Approximate values from a learned model for known or invented materials (not first-principles results)

1. NpPa2CdO8 (space group #119): ML-DFT (r2SCAN) hole effective mass m_h* 11.8 mₑ
2. magnesium ferrite (space group #74): ML-r²SCAN+U (remark: without LO-TO splitting) highest-frequency Γ mode without LO–TO splitting 699 1/cm
3. ZnRuMnAg (space group #216): ML-DFT (r2SCAN) Drude plasma frequency 3.81 eV
4. amorphous Sb31In24Te45: ML-r²SCAN+rVV10 (remark: a learned potential made the glass) Young's modulus 27.0 GPa
5. Al0.875Ga0.125P0.125Sb0.875–In0.875Al0.0625Ga0.0625P heterointerface, (001) orientation, at the in-plane lattice constant of InAs: ML-HSE06+SOC (remark: this method failed a lab check) conduction-band offset (In0.875Al0.0625Ga0.0625P minus Al0.875Ga0.125P0.125Sb0.875) -0.76 eV
6. Ag5In3 (space group Amm2), (011) surface: ML-DFT (r2SCAN) specific surface energy 0.67 J m⁻²
7. monolayer InSe on Tl(0001): ML-r²SCAN+rVV10 with HSE06 band edges (remark: this method failed a lab check) n-type Schottky barrier 0.04 eV
8. BeHgSe2 (space group #29), at 300 kelvin: ML-r²SCAN+rVV10 lattice thermal conductivity without isotope scattering 1.24 W/(m·K)